Values estimated by a neural network (not calculations).

With ML-DFT (r2SCAN), we obtain for the (112̄0) surface of C₃₆MoSi₃₅ (P3m1) a surface energy σ of 2.99 J m⁻².

Calculations on the (110) surface of AgCoGe₂Zr (I4mm) with ML-DFT (r2SCAN) yield a surface energy σ of 1.14 J m⁻².

Calculations on the (110) surface of CoO₂Sr (Pna2₁) with ML-DFT (r2SCAN) yield a surface energy σ of 0.81 J m⁻².

With ML-DFT (r2SCAN), we obtain for the (121) surface of LaAu4 (I4/m) a surface energy σ of 0.79 J m⁻².